Neural-network predictions for real and hypothetical materials (not simulated directly):

According to ML-HSE06, Ag2 Cu2 Ge3 Ni3 S4 (P2_1/c, #14) has a predicted bandgap energy of 0.00 eV. At the ML-HSE06 level, F1 Ge1 In2 Se1 Te7 Ti3 (R-3m, #166) shows a predicted bandgap energy of 0.10 eV. At the ML-HSE06 level, H4 La1 O1 (Amm2, #38) shows a predicted bandgap energy of 3.27 eV. According to ML-HSE06, F4 K1 Sc1 (P-62m, #189) has a predicted bandgap energy of 8.71 eV. At the ML-HSE06+D3 level, Ag16 Hg8 O1 Se24 Si8 Te7 (P-1, #2) shows a predicted bandgap energy of 1.22 eV. According to ML-HSE06, Al1 Ca1 Lu1 O4 (Pnma, #62) has a predicted bandgap energy of 5.68 eV. At the ML-HSE06 level, RbY2AsS2 (P-3m1) shows a predicted bandgap energy of 1.27 eV. At the ML-DD-r2SCANH with spin-orbit coupling level, Ca3 S6 Y2 (C2/m, #12) shows a predicted bandgap energy of 3.54 eV. According to ML-HSE06, Ac2 Bi1 Cs4 Pr1 S7 Se1 (P3m1, #156) (remark: 4f levels left out) has a predicted bandgap energy of 2.89 eV. According to ML-HSE06, F4 S20 Ti11 (P-4, #81) has a predicted bandgap energy of 0.59 eV. At the ML-HSE06 level, Ag15 Al15 Ca2 O32 (R-3m, #166) shows a predicted bandgap energy of 2.83 eV. According to ML-HSE06, Ba2 O13 P2 Sn2 Zr1 (P2_1, #4) has a predicted bandgap energy of 5.11 eV. According to ML-HSE06, As6 Ba3 Si4 (P2_1/m, #11) has a predicted bandgap energy of 1.03 eV. At the ML-HSE06 level, Ag1 Co1 F6 Fr2 (Immm, #71) shows a predicted bandgap energy of 2.67 eV. According to ML-HSE06, Cu1 F11 O3 Rh3 Sr2 (P2_1, #4) has a predicted bandgap energy of 0.89 eV. At the ML-HSE06 level, Cd2 Cu4 F15 K1 Na2 (Cmcm, #63) shows a predicted bandgap energy of 4.61 eV. According to ML-HSE06, Cd2 Cl7 K2 Rb1 (I4/mmm, #139) has a predicted bandgap energy of 4.02 eV. According to ML-HSE06, Ge1 O6 Sr1 W1 (P312, #149) has a predicted bandgap energy of 4.02 eV. According to ML-GW (G0W0 from r2SCAN), Ca1 Cr1 Ir1 O6 (P-31c, #163) has a predicted bandgap energy of 0.77 eV. According to ML-HSE06, Ba3Y4O9 (P6322) has a predicted bandgap energy of 4.85 eV. At the ML-HSE06 level, NiHg3SbO2F (I-4) shows a predicted bandgap energy of 0.00 eV. At the ML-HSE06 level, Cl6 Rb2 Tc1 (C2/m, #12) shows a predicted bandgap energy of 3.12 eV. According to ML-HSE06, Hf1 O6 Sn1 Ti1 (P2_1/c, #14) has a predicted bandgap energy of 4.50 eV. At the ML-HSE06 level, Sr2B3SbH2S7 (P-3m1) shows a predicted bandgap energy of 2.59 eV.